Rough figures, taken from calculations and perturbed at random

alpha-Al2O3, Ga_Al substitution beside Ca substituting for Al / approximate HSE06 / binding energy of the neutral pair: 0.34 eV
4H-SiC, first-neighbour pair formed by Cl at a site normally held by C and substitutional Ga on the Si site / approximate HSE06 / transition level above valence band (-1/-2): 2.96 eV
quartz (SiO2) in P3221, Ge at a site normally held by Si and a vacancy left by a missing O atom on neighbouring sites / approximate HSE06 (remark: Ge_Si–v_O(+2) may not be converged) / energy of the +2/0 transition above the valence band top: 1.86 eV
bixbyite Sc2O3, Br atom at an interstitial site carrying total charge +1 / approximate HSE06 / hopping barrier for long-range diffusion (in all three dimensions): 1.9 eV
germanium, Si on Ge's site next to interstitial O / approximate HSE06 / binding energy (positive if they attract) (Si_Ge(0) + O_i(0) → Si_Ge–O_i(0)): 1.2 eV
GeO2, Mo_int in charge state +2, α-quartz, unpaired electrons: 2 / approximate r2SCAN / rate-limiting migration barrier (along [0 0 1]): 1.21 eV
wurtzite AlN, nearest-neighbor pair of Li replacing an Al atom and Be at an Al site / approximate HSE06 / (-1/-2) level measured from the valence band maximum: 1.58 eV
monoclinic ZrO2, Hf interstitial [+2] / approximate r2SCAN / migration barrier (along [1 0 0]): 2.34 eV
ZrSiO4 in I41/amd, P at a Si site / approximate HSE06 (remark: some electrons of P_Si(-3) may be the host's own) / -1/-3 level, VBM-referenced: 6.66 eV
CuAu-type InGaAs2, S in place of one As atom next to S substituting for As, an ordered alloy / approximate HSE06 / binding energy (positive if they attract) (between neutral defects): 0.04 eV
HfO2 in Pca21, Al on Hf's site next to a vacancy of O / approximate HSE06 / +2/+1 thermodynamic level (from VBM): 0.56 eV
wurtzite GaN, Sn on the Ga sublattice and the F_N substitutional defect on neighbouring sites / approximate HSE06 / binding energy (positive if they attract) (between neutral defects): 2.17 eV
β-Si3N4, O at an interstitial site in the first coordination shell of O on the N sublattice / approximate HSE06 / binding energy (positive if they attract) (O_N(+1) + O_i(-1) → O_N–O_i(0)): 2.52 eV
bixbyite In2O3 in Ia-3, complex of Mg occupying one In site and substitutional Ti on the In site at nearest-neighbour separation / approximate HSE06 (remark: the host may rearrange around Mg_In–Ti_In(+2); the host may rearrange around Mg_In(+1)) / fixed-charge binding energy (q = +2): -0.07 eV
orthorhombic Si2N2O, complex of boron replacing a silicon atom and phosphorus replacing a silicon atom / approximate HSE06 / binding energy (positive if they attract) (between neutral defects): 5.42 eV
beta-Ga2O3 in C2/m, Li replacing a Ga atom beside In at a Ga site / approximate HSE06 / ε(-1/-2) − E_V: 1.54 eV
zinc-blende GaAs, nearest-neighbor pair of tin substituting for gallium and an As_Ga substitution / approximate HSE06 / binding energy of the 0 complex: 0.37 eV
zinc-blende InP, complex of Cd occupying one In site and Be on the In sublattice at nearest-neighbour separation / approximate HSE06 (remark: the host may rearrange around Be_In–Cd_In(0)) / neutral complex dissociation energy: 0.46 eV
diamond, one Si atom in place of a host C atom immediately neighbouring the Mg-on-C substitution / approximate HSE06 / binding energy of the neutral pair: 2.23 eV
Y2O3, Na in interstitial configuration with charge +1, bixbyite / approximate r2SCAN / diffusion barrier (in all three dimensions): 1.34 eV
InGaZnO4 in P2/m, single N atom replacing O and an empty Zn lattice site on neighbouring sites, an ordered alloy / approximate HSE06 (remark: N_O–v_Zn(+3) can rearrange into a lower defect; the host may rearrange around N_O–v_Zn(+3); N_O–v_Zn can rearrange into a lower defect; N_O(+4) may not be converged) / binding energy (positive if they attract) (N_O(+4) + v_Zn(-1) → N_O–v_Zn(+3)): 5.06 eV
diamond cubic Si in Fd-3m, substitutional Au on the Si site with an interstitial O atom as its nearest neighbour / approximate HSE06 / binding energy with pair and constituents neutral: 0.96 eV
zinc-blende AlAs, nearest-neighbor pair of Te in place of one As atom and C in place of one As atom / approximate HSE06 / binding energy evaluated at the conduction band's bottom: 0.41 eV
HfZrO4 in Pc, La at a site normally held by Hf as a nearest neighbour of a single F atom replacing O, an ordered alloy / approximate HSE06 / binding energy for all-neutral constituents: 5.48 eV